Compound  Symmetry  Functional  Resistivity times mean free path [×10⁻¹⁶ Ω m²]
Ti2CrGa6  C222, no. 21  ML-r2SCAN meta-GGA  22.9
Y3Sc4Si8  P2_12_12_1, no. 19  ML-r2SCAN meta-GGA  35.0
Sr4YMg2  C2  ML-r2SCAN meta-GGA  42.3
Mn2FeZnN  P4/mmm, no. 123  ML-r2SCAN meta-GGA  18.4